* Zr2MnRhIr2Al2 (P-4m2): ML-r²SCAN lowest plasmon excitation energy 17 eV
* Mg3Ti3Ga3CuAu8 (P2/m): ML-r²SCAN lowest plasmon excitation energy 12 eV
* chromium silver carbide Cr2AgC (P2_12_12): ML-r²SCAN lowest plasmon excitation energy 11 eV
* La-Y-Sc-Fe compound LaY12Sc2Fe9 (P2/m): ML-r²SCAN lowest plasmon excitation energy 12 eV
* platinum bismuth arsenide Pt5BiAs (P4/mmm): ML-r²SCAN lowest plasmon excitation energy 18 eV
* Ba-Au-Co compound BaAu2Co2 (P4/nmm): ML-r2SCAN+rVV10 lowest plasmon excitation energy 10 eV
* Zr-Sc-Ti-Cu compound Zr8ScTi3Cu36 (P4/mmm): ML-r²SCAN lowest plasmon excitation energy 14 eV
* Ca-Pd-Ga compound Ca3Pd3Ga8 (Immm): ML-r²SCAN lowest plasmon excitation energy 13 eV
* zirconium tantalum ruthenium boride Zr2TaRu5B2 (P4/mbm): ML-r²SCAN lowest plasmon excitation energy 18 eV
* Th-Ta-Hf compound ThTa2Hf (P4/mmm): ML-r²SCAN lowest plasmon excitation energy 17 eV
* yttrium thorium aluminum nitride Y3ThAl5N7 (C2/m): ML-r²SCAN lowest plasmon excitation energy 11 eV
* Zr2Zn2Fe3Ni2Rh3 (Amm2): ML-r²SCAN lowest plasmon excitation energy 13 eV
* La-Pd-In compound La6Pd2In (Immm): ML-r²SCAN lowest plasmon excitation energy 11 eV
* niobium iron arsenide Nb2FeAs (P2_1/m): ML-r²SCAN lowest plasmon excitation energy 20 eV
* ZrHf2 (I4/mmm): ML-r²SCAN lowest plasmon excitation energy 15 eV
* Ba-Sr-Y compound Ba3SrY2 (P4/mmm): ML-r²SCAN lowest plasmon excitation energy 8 eV